# Neural-network predictions for known or invented materials

When the interface between Cu(001) and Mn5Si3-type Ti5Si3(10−10) is calculated with ML-r2SCAN+rVV10 (remark: this method failed a lab check), the ideal work of separation is 3.50 J/m2.